Estimates for ideal, clean interfaces

Formula & Theory & Remark & Work of separation [J/m²] \\
\hline
film of hexagonal Si$_{3}$N$_{4}$ (11$\bar{2}$0) on MnO$_{2}$ (100) & ML-predicted r²SCAN+rVV10 & - & 2.47 \\
P3221 SiO2(10-10) on Pnma TlAgTe(100) & ML-predicted r²SCAN+rVV10 & - & 1.16 \\
Pm-3m PrMg(110) on R-3m KErTe2(10-14) & ML-predicted r²SCAN+rVV10 & this method failed a lab check: work of separation & 0.98 \\
film of Ti (10$\bar{1}$1) on TiAl (101) & ML-predicted r²SCAN+rVV10 & - & 3.81 \\
film of Mg (0001) on Sr$_{2}$Ru$_{3}$O$_{10}$ (100) & ML-predicted r²SCAN+rVV10 & - & 3.9 \\
film of TiRu (110) on SrAgP (10$\bar{1}$0) & ML-predicted r²SCAN+rVV10 & this method failed a lab check: work of separation & 1.81 \\
TiAl (101)/B-terminated MgB$_{2}$ (0001) (aluminium diboride structure) & ML-predicted r²SCAN+rVV10 & this method has passed no lab check, and failed one on pairs that react & 5.44 \\
film of Ta (110) on ZrGe (010) & ML-predicted r²SCAN+rVV10 & - & 3.58 \\
film of Ca$_{4}$As$_{2}$O (001) on Si$_{2}$CN$_{4}$ (100) & ML-predicted r²SCAN+rVV10 & - & 1.37 \\
film of LaRhO$_{3}$ (110) on RbNdO$_{2}$ (0001) & ML-predicted r²SCAN+rVV10 & - & 1 \\
film of Cr$_{3}$C$_{2}$ (100) on Pd$_{4}$Se (110) & ML-predicted r²SCAN+rVV10 & - & 4.19 \\
film of Co$_{2}$AlSi$_{2}$ (0001) on K$_{2}$PdCl$_{6}$ (111) & ML-predicted r²SCAN+rVV10 & this method failed a lab check: work of separation & 0.86 \\
P6222 TaGe2(10-11) on Cmce KO(111) & ML-predicted r²SCAN+rVV10 & this method failed a lab check: work of separation & 0.55 \\
film of CoGe (001) on AlP (110) & ML-predicted r²SCAN+rVV10 & this method failed a lab check: work of separation & 2.13 \\
P63/mmc MnSb(10-11) on P6322 Ni3N(0001) & ML-predicted r²SCAN+rVV10 & - & 3.01 \\
La (001)/ZrO$_{2}$ ($\bar{1}$11) (baddeleyite structure) & ML-predicted r²SCAN+rVV10 & this method failed a lab check: a work of adhesion's change between two substrates & 1.49 \\
film of SrF$_{2}$ (110) on Mg$_{2}$Sn (111) & ML-predicted r²SCAN+rVV10 & - & 0.86 \\
film of Mn$_{2}$Au (103) on Bi$_{3}$Se$_{4}$ (0001) & ML-predicted r²SCAN+rVV10 & - & 1.51 \\
Pnma CsPbBr3(010) on Fm-3m NaBr(100) & ML-predicted r²SCAN+rVV10 & - & 0.37 \\
film of PtCoO$_{2}$ (01$\bar{1}$2) on Y$_{5}$Ge$_{3}$ (10$\bar{1}$0) & ML-predicted r²SCAN+rVV10 & - & 3.48 \\
film of PrB$_{6}$ (111) on MoP (0001) & ML-predicted r²SCAN+rVV10 & - & 3.71 \\
film of Ta$_{2}$Se$_{3}$ (10$\bar{1}$) on CaO (100) & ML-predicted r²SCAN+rVV10 & this method failed a lab check: work of separation & 0.5 \\
film of K$_{2}$S$_{3}$ (010) on PrN (100) & ML-predicted r²SCAN+rVV10 & - & 0.9 \\
Fm-3m LaSb(100) on Pm-3m TiRu(100) & ML-predicted r²SCAN+rVV10 & - & 2.57 \\
film of NbAu$_{2}$ (11$\bar{2}$0) on Ge (100) & ML-predicted r²SCAN+rVV10 & this method failed a lab check: work of separation & 2.27 \\
film of NiSi$_{2}$ (111) on ScSe (100) & ML-predicted r²SCAN+rVV10 & - & 1.58 \\
film of Cu (100) on tetragonal HfO$_{2}$ (101) & ML-predicted r²SCAN+rVV10 & this method failed a lab check: work of separation & 1.17 \\
film of AlAs (110) on BaB$_{2}$Se$_{6}$ (001) & ML-predicted r²SCAN+rVV10 & - & 0.27 \\
film of Co$_{2}$Al$_{9}$ (101) on TiSi (001) & ML-predicted r²SCAN+rVV10 & - & 3.1 \\
CuAu (101)/ZrO$_{2}$ (210) (polar orthorhombic hafnia structure) & ML-predicted r²SCAN+rVV10 & this method failed a lab check: a work of adhesion's change between two substrates & 0.84 \\
Im-3m Fe(110) on I-4 Ti3Ge(110) & ML-predicted r²SCAN+rVV10 & - & 4.07 \\
film of PdAs$_{2}$ (100) on NdN (100) & ML-predicted r²SCAN+rVV10 & this method failed a lab check: work of separation & 1.4 \\